Machine-learning estimates, not calculations

| Compound | Symmetry | System | Method | Remark | Result |
|---|---|---|---|---|---|
| silicon | - | extra, interstitial Fe atom beside W replacing a Si atom | surrogate HSE06 | - | association energy for W_Si(+1) + Fe_i(0) → W_Si–Fe_i(+1) 0.49 eV |
| 4H-SiC | P63mc | Au substituting for Si paired with substitutional Pt on the Si sublattice | ML-HSE06 | shallow levels aren't counted | +1/0 ionization level above the VBM 0.39 eV |
| α-Al2O3 | - | As_O-C_Al pair | estimated HSE06 | - | energy gain upon As_O(+3) + C_Al(+1) → As_O–C_Al(+4) 2.49 eV |
| wurtzite AlN | - | Fe_Al substitution next to an extra, interstitial carbon atom | surrogate HSE06 | shallow levels aren't counted | ε(+4/+3) referenced to the valence band edge 0.52 eV |